Values estimated by a neural network for materials that may not exist

Calculations on N incorporated on the O sublattice in Os₃Na₃Ba₆ClO₂₄ (space group No. 2) (in the growth that favours it most) with ML-r2SCAN with HSE06 band edges (remark: further charges may be stable) yield a formation energy with Fermi level in mid gap of 3.25 eV.

With an ML model of the study of a defect (r2SCAN, against HSE06's band edges), we obtain for a Se interstitial defect in Si₂BO₄N (space group No. 176) (remark: further charges may be stable) a defect's formation energy in mid-gap, under the growth that favours it of 3.86 eV.